ML estimates for real and hypothetical materials (not first-principles results).

[ML-r2SCAN] Ca9In2CoAs2Rh2 (space group P21): E_f = -0.6 eV atom⁻¹
[ML-r2SCAN] TlCu4Te3 (space group No. 123): E_f = -0.1 eV atom⁻¹
[ML-r2SCAN+rVV10] PdScMgTe5 (space group No. 10): E_f = -0.7 eV atom⁻¹
[ML-PBEsol] MgHfCo4 (space group No. 216): E_f = -0.2 eV atom⁻¹
[ML-r2SCANh] Sb7NiThTi7O32 (space group No. 1): E_f = -2.4 eV atom⁻¹
[ML-r2SCAN+rVV10] SmTeH (space group Imm2): E_f = -1.4 eV atom⁻¹
[ML-r2SCAN+rVV10] Rb2Li2Pa2S7 (space group No. 11): E_f = -1.7 eV atom⁻¹
[ML-r2SCAN] LaAlTeO6 (space group No. 8): E_f = -2.5 eV atom⁻¹